- YCu2Au (space group Pmmn): ML-r2SCAN meta-GGA ε2^inter(0.5 eV) 74
- AuSi (space group Cmcm): ML-r2SCAN meta-GGA ε2^inter(0.5 eV) 4.7
- YMgPdAu (space group F-43m): ML-r2SCAN meta-GGA ε2^inter(0.5 eV) 82
- SrIrMn intermetallic (space group P213, no. 198): ML-r2SCAN meta-GGA ε2^inter(0.5 eV) 35.3
- Ho3Os4Si13 (space group Pm-3n): ML-r2SCAN meta-GGA ε2^inter(0.5 eV) 38.6
- HfRuCuZn intermetallic (space group Pmmm, no. 47): ML-r2SCAN meta-GGA ε2^inter(0.5 eV) 31.6
- Mo2RhNi5 intermetallic (space group Amm2, no. 38): ML-r2SCAN meta-GGA ε2^inter(0.5 eV) 82
- La2Pd3AuGa4 (space group P-4m2): ML-r2SCAN meta-GGA ε2^inter(0.5 eV) 92
- SrV2GeN (space group P4/mmm, no. 123): ML-r2SCAN meta-GGA ε2^inter(0.5 eV) 24.4
- Y3CuAu3 (space group Imm2): ML-r2SCAN meta-GGA ε2^inter(0.5 eV) 82
- CrAgBe4 (space group P-3m1): ML-r2SCAN meta-GGA ε2^inter(0.5 eV) 42.8
- RuTi3Si2 (ruthenium titanium silicide) (space group Pmc21, no. 26): ML-r2SCAN meta-GGA ε2^inter(0.5 eV) 60
- Ir5AgGe (iridium silver germanide) (space group P4/mmm, no. 123): ML-r2SCAN meta-GGA ε2^inter(0.5 eV) 125
- DySc2Pd4In intermetallic (space group R-3m, no. 166): ML-r2SCAN meta-GGA ε2^inter(0.5 eV) 100
- Ca4MgAu2 intermetallic (space group R32, no. 155): ML-r2SCAN meta-GGA ε2^inter(0.5 eV) 81
- LaRhGeP2 (space group I4mm, no. 107): ML-r2SCAN meta-GGA ε2^inter(0.5 eV) 26.9